Surrogate-model predictions

Liᵢ–Sr_Hf in ferroelectric orthorhombic hafnia was studied in surrogate HSE06, where its binding energy Eb for Sr_Hf²⁻ + Liᵢ⁺ ⇌ (Sr_Hf–Liᵢ)⁻ (positive means attraction) equals 0.57 eV.